Output of a DFT surrogate:

When PbI₂ monolayer in contact with Ca₂N is calculated with ML-r2SCAN+rVV10 with HSE06 band edges (remark: this method failed a lab check), the electron barrier is 0.85 eV.
When a (100) slab of InSc₂Ge₂ (space group P4/mbm, tetragonal) is calculated with ML-DFT (r2SCAN), the work function is 4.08 eV.
When amorphous As39Te39Se22 is calculated with ML-r2SCAN+D3 (remark: a learned potential made the glass), the formation energy is 0.07 eV/atom.
We ran ML-r2SCAN+rVV10 on Cd and Zn on each other's sites in ZnCd4S5 (space group R3m) (charge: 0) and found that its energy to exchange two nearby atoms is -0.20 eV.
When MoSe₂ monolayer in contact with Pt₃Sn (111) is calculated with ML-r2SCAN+rVV10, the unrelaxed work of separation is 0.92 J/m².
When an InSe (0001) [P6₃/mmc]/cubic YPtSb (110) stack, lattice match 2 is calculated with ML-r2SCAN+rVV10 with HSE06 band edges, the valence offset (film less substrate) is -1.35 eV.
When a-B₂O₃-SiO₂-ZrO₂ (molar ratio 50.4:37.6:12) is calculated with ML-r2SCAN+rVV10 (remark: a learned potential made the glass), the density is 2.24 g/cm³.
When TiMg₁₄GeO₁₆ (space group Pmmm, orthorhombic) is calculated with ML-hybrid DFT (HSE06), the predicted band gap is 1.44 eV.
When Al₂AuHf (space group P4/mmm, tetragonal) is calculated with ML-r2SCAN, from the Fermi surface, the mean plasma frequency is 5.35 eV.
When a neutral Ge vacancy in SrRh2Ge2 (space group I4/mmm) (Ge-rich) is calculated with ML-DFT (r2SCAN), the defect formation energy is 3.16 eV.
We ran ML-DFT (r2SCAN) on Ga₃Ti₄Hf₄N₆ (space group P-6m2, hexagonal) and found that its energy of formation is -1.50 eV/atom.
When LiFe3Ni9Ir3O25 (space group P-31c) is calculated with ML-r2SCAN+U, the shear modulus is 77 GPa.